Machine-learned estimates follow: all values approximate what the named method would give, and none is a calculation or measurement. Some random noise has been added.

The surrogate r2SCAN prediction for the solute segregation energy (energy with the dopant at its preferred interface site less that with it in the semiconductor) of the N-on-Si substitution at the interface of amorphous SiO1.22N0.52 on Si(001) (remark: an idealized interface; a learned potential made the glass) is -1.7 eV.
Using surrogate r2SCAN, we find that the segregation energy (dopant energy at the best interface site minus that inside the semiconductor) for one vanadium atom in an interstitial position in the interfacial region of ScGa2/Si(001) (remark: an idealized interface) is about -1.9 eV.
Applied to amorphous HfO2 on Si(001) with Mg substituting for Si at the interface (remark: an idealized interface; a learned potential made the glass), surrogate r2SCAN gives the segregation energy (negative when the best interface site is more stable than a site inside the semiconductor) as -1.6 eV.
What does surrogate r2SCAN give for the bulk-to-interface segregation energy of an extra Mn atom between lattice sites located at the SiGe(001)/ZrGe2 (C49) boundary (remark: an idealized interface)? -2.2 eV.
At the surrogate r2SCAN level, the energy of segregation (dopant at the optimal interface site minus dopant in the semiconductor) for Pt at an interstitial site at the interface of Si(001) with an overlayer of Re (hcp) (remark: an idealized interface) is -3.4 eV.
According to surrogate r2SCAN, the segregation energy (dopant energy at the best interface site minus that inside the semiconductor) for a substitutional Zn atom at the junction of PdH and Si(111) (remark: an idealized interface) equals -1.8 eV.
Property: segregation energy (energy change on moving the dopant from inside the semiconductor to its most stable interface site); system: Ga at a site normally held by Ge sitting between the Cd film and the Ge(001) surface (remark: an idealized interface); surrogate r2SCAN value: -0.8 eV.
Going by surrogate r2SCAN, the segregation energy (final minus initial energy as the dopant leaves the semiconductor interior for the best interface site) for B occupying one Si site at the interface of SiGe(110) with an overlayer of Ir (remark: an idealized interface) should be -1.4 eV.
Checked the surrogate r2SCAN segregation energy per dopant atom for Al substituting for Si at the buried interface of amorphous Ga2O3-covered Si3Ge(001) (remark: an idealized interface; a learned potential made the glass) and got -0.97 eV.
Density functional theory with surrogate r2SCAN puts the dopant segregation energy (positive if the dopant prefers the semiconductor interior to every interface site) for substitutional Zn at the interface between Tl (hcp) and SiGe(001) (remark: an idealized interface) at -0.71 eV.
Modelling a substitutional Al atom at the interface of WNi4 on Ge(111) (remark: an idealized interface) with surrogate r2SCAN, one finds that the dopant segregation energy (best interface site relative to the semiconductor interior, negative if the interface is preferred) is -0.81 eV.
For C occupying one Si site at the junction of Cu and SiGe(110) (remark: an idealized interface), we find the surrogate r2SCAN best-site segregation energy (interface minus semiconductor interior) to be about -0.8 eV.
The surrogate r2SCAN solute segregation energy (energy with the dopant at its preferred interface site less that with it in the semiconductor) for Hf5Si3 (Mn5Si3 type) on SiGe(110) with one P atom in place of a host Si atom at the interface (remark: an idealized interface) is -1.5 eV.
